amorphous Si$_{0.77}$Mg$_{0.23}$O$_{1.77}$ | ML-r2SCAN (remark: a learned potential made the glass) | formation energy -2.9 eV/atom